Machine-learning estimates, not calculations

At the surrogate r2SCAN+rVV10 level, hexagonal Nb$_{2}$GaC (0001) on a hexagonal C (0001) substrate shows a work of separation of 1.29 J/m². At the surrogate r2SCAN+rVV10 level, hexagonal LaCu$_{2}$ (10$\bar{1}$1) on a tetragonal SmSF (001) substrate (remark: this method failed a lab check: work of separation) shows a work of separation of 1.54 J/m². According to surrogate r2SCAN+rVV10, rhombohedral Ni$_{3}$Se$_{2}$ (10$\bar{1}$1) on an orthorhombic TiB (101) substrate has a work of separation of 3.52 J/m². At the surrogate r2SCAN+rVV10 level, orthorhombic Fe$_{3}$Al$_{2}$Si$_{4}$ (001) on a cubic TiRe (110) substrate shows a work of separation of 4.71 J/m². At the surrogate r2SCAN+rVV10 level, Pmmn RuB2(110) on I4/mmm TiAl3(112) shows a work of separation of 3.69 J/m². According to surrogate r2SCAN+rVV10, hexagonal Ti$_{2}$AlN (0001) on a rhombohedral Th$_{3}$N$_{4}$ (0001) substrate (remark: this method failed a lab check: work of separation) has a work of separation of 3.63 J/m². According to surrogate r2SCAN+rVV10, Pm-3m VRh3(100) on P6/mmm TaB2(0001) has a work of separation of 6.06 J/m². At the surrogate r2SCAN+rVV10 level, hexagonal TiSe (10$\bar{1}$0) on a hexagonal Ti (0001) substrate shows a work of separation of 2.71 J/m². At the surrogate r2SCAN+rVV10 level, hexagonal MnAs (10$\bar{1}$1) on a cubic AcH$_{2}$ (111) substrate shows a work of separation of 1.62 J/m². According to surrogate r2SCAN+rVV10, cubic Cu (100) on a monoclinic Pt$_{6}$Si$_{5}$ (001) substrate has a work of separation of 3.25 J/m². According to surrogate r2SCAN+rVV10, trigonal Co$_{2}$AlSi$_{2}$ (0001) on a tetragonal Ti$_{5}$Si$_{4}$ (100) substrate has a work of separation of 3.5 J/m². At the surrogate r2SCAN+rVV10 level, orthorhombic FeAl$_{6}$ (100) on a tetragonal AgInS$_{2}$ (101) substrate (remark: this method failed a lab check: work of separation) shows a work of separation of 1.41 J/m².